These calculated values have been blurred a little, so none is exact

monoclinic HfO2 [P21/c], interstitial H next to interstitial N / approximate HSE (remark: H_i–N_i can rearrange into a lower defect) / transition level (0/+2) above Ev: 2.08 eV
α-Al2O3 [R-3c], copper–lanthanum complex (Cu_i–La_Al) / approximate HSE (remark: La_Al–Cu_i(+2) is lower with its parts further apart) / triple donor level (+2/+3) above Ev: 1.16 eV